Machine-learning estimates, not calculations

At the estimated DFT-HSE06 level, Ca on B's site next to a vacancy of B in h-BN (P63/mmc) shows a binding energy of the complex for EF at the VBM (> 0 is attractive) of 4.65 eV.

At the ML-predicted DFT-HSE06 level, the (Al_{Ge} + Co_{i}) complex in Ge shows a binding energy of the complex for neutral pair from neutral constituents (> 0 is attractive) of 1.24 eV.

At the ML-estimated DFT-HSE06 level, the (B_{Si} + Ru_{C}) complex in 4H-SiC shows a binding energy of the complex for B_{Si}⁻¹ + Ru_{C}⁺¹ → (B_{Si}-Ru_{C})⁰ (> 0 is attractive) of 1.99 eV.

According to ML-DFT-HSE06, the (As_{Ga} + P_{Ga}) complex in GaAs has a binding energy of the complex for neutral pair from neutral constituents (> 0 is attractive) of 0.46 eV.

According to estimated DFT-HSE06, the (Si_{Zr} + Cl_{i}) complex in monoclinic ZrO2 (P21/c) has a binding energy of the complex for Si_{Zr}⁰ + Cl_{i}⁰ → (Si_{Zr}-Cl_{i})⁰ (> 0 is attractive) of 1.08 eV.

At the ML-predicted DFT-HSE06 level, the (Li_{Ga} + Se_{N}) complex in GaN shows a binding energy of the complex for Li_{Ga}⁰ + Se_{N}⁺¹ → (Li_{Ga}-Se_{N})⁺¹ (> 0 is attractive) of 1.33 eV.

According to surrogate DFT-HSE06, the (Ag_{Si} + F_{i}) complex in Si has a binding energy of the complex for EF at the CBM (> 0 is attractive) of 0.71 eV.

At the surrogate DFT-HSE06 level, the (H_{i} + Mn_{i}) complex in monoclinic HfO2 shows a binding energy of the complex for H_{i}⁺¹ + Mn_{i}⁻¹ → (H_{i}-Mn_{i})⁰ (> 0 is attractive) of 1.15 eV.

At the ML-DFT-HSE06 level, the (Sb_{Al} + Zr_{Al}) complex in AlN shows a binding energy of the complex for Sb_{Al}⁰ + Zr_{Al}⁻¹ → (Sb_{Al}-Zr_{Al})⁻¹ (> 0 is attractive) of 1.41 eV.

At the ML-estimated DFT-HSE06 level, S on Sb's site next to Ta on Ga's site in zinc-blende GaSb (F-43m) shows a binding energy of the complex for neutral pair from neutral constituents (> 0 is attractive) of 0.34 eV.

At the ML-DFT-HSE06 level, In on Al's site next to Mg on Al's site in alpha-Al2O3 (R-3c) shows a binding energy of the complex for In_{Al}⁰ + Mg_{Al}⁰ → (In_{Al}-Mg_{Al})⁰ (> 0 is attractive) of 0.16 eV.

At the estimated DFT-HSE06 level, the (Cl_{O} + F_{O}) complex in cuprite (Cu2O) shows a binding energy of the complex for neutral pair from neutral constituents (> 0 is attractive) of 0.98 eV.

At the estimated DFT-HSE06 level, the (Ti_{Sn} + H_{i}) complex in α-SnO (P4/nmm) shows a binding energy of the complex for Ti_{Sn}⁰ + H_{i}⁺¹ → (Ti_{Sn}-H_{i})⁺¹ (> 0 is attractive) of 0.13 eV.

According to estimated DFT-HSE06, the (Sc_{Ga} + V_{P}) complex in GaP has a binding energy of the complex for EF at midgap (> 0 is attractive) of 0.62 eV.

According to ML-estimated DFT-HSE06, the (Br_{O} + Sc_{Si}) complex in hafnon (HfSiO4) has a binding energy of the complex for EF at the VBM (> 0 is attractive) of 1.44 eV.

At the ML-predicted DFT-HSE06 level, the (As_{F} + Mn_{i}) complex in CaF2 (Fm-3m) shows a binding energy of the complex for As_{F}⁺³ + Mn_{i}⁺² → (As_{F}-Mn_{i})⁺⁵ (> 0 is attractive) of -0.9 eV.